Machine-learning estimates, not calculations

lithiophosphate-structured Li3PO4(110)–Al(111) interface
functional: ML-r²SCAN+rVV10
remark: this method failed a lab check: a work of adhesion's change between two substrates
interfacial work of separation: 0.5 J/m^2